P21/m PbTi3O7(001) on Fd-3m Si(111), fit 2 by ML-r2SCAN+rVV10 (remark: this method failed a lab check) => interfacial work of separation 1.79 J/m2